Estimated by a model fitted to DFT

When a film of AgGaTe₂(110) on MgF₂(100) is calculated with estimated r2SCAN+rVV10, the W_sep is 0.3 J/m^2.